| Crystal | Symmetry | Theory | Interband ε2 (3 eV) |
|---|---|---|---|
| Cd₃Ge₃Pt₁₅Y₃Zn | P4mm | ML-r²SCAN | 12.7 |
| La2RhIrIn4 | Amm2 | ML-r²SCAN | 15.8 |
| Al₂LaZn | Pmmn | ML-r²SCAN | 16.0 |
| Sc₆TaZr₅ | Cmmm | ML-r²SCAN | 13.1 |
| Ge₃MgPt₄Zn₂ | P6̄m2 | ML-r²SCAN | 11.5 |
| Au3Sn2 | P-3m1 | ML-r²SCAN | 8.3 |
| MgTeY₂ | R3̄m | ML-r²SCAN+rVV10 | 8.4 |
| Pd₃Sb | I4/mmm | ML-r²SCAN | 11.1 |
| Mg₂Mn₂RhRu₃ | Pc | ML-r²SCAN | 18.9 |
| NiTlZn₃ | Cmcm | ML-r²SCAN | 17.4 |
| As₃Ca₂La₄S₂ | I4/mmm | ML-r²SCAN+rVV10 | 6.94 |
| AgAl₁₄In | Amm2 | ML-r²SCAN | 6.42 |
| Hf₅Si₁₀Ta₄V₆ | Cmc2₁ | ML-r²SCAN | 15.5 |
| Al₄CuIrSr₂ | Amm2 | ML-r²SCAN | 9.4 |
| O₃Y₃Zn₈ | C2/m | ML-r²SCAN | 10.5 |
| Cu₂La₄Mg₄MoPtTa₆ | P4mm | ML-r²SCAN | 13.0 |
| AlNiTiZn | F4̄3m | ML-r²SCAN | 16.2 |
| Ca2MgPd4Ge3 | P-4m2 | ML-r²SCAN | 5.84 |
| Al₂Ge₂Pr | I4/mmm | ML-r²SCAN | 20.2 |
| CaMg2Ga | P2/m | ML-r²SCAN | 8.5 |
| Au₂MgPd₄Sr₂Zr | P4mm | ML-r²SCAN | 9.0 |
| Ga₆IrSr₂ | P3̄m1 | ML-r²SCAN | 11.9 |
| Au₆Ca₅Ni₃Si₂Ta₄ | P4/nmm | ML-r²SCAN | 11.2 |
| MgIrAs2 | R-3m | ML-r²SCAN | 11.6 |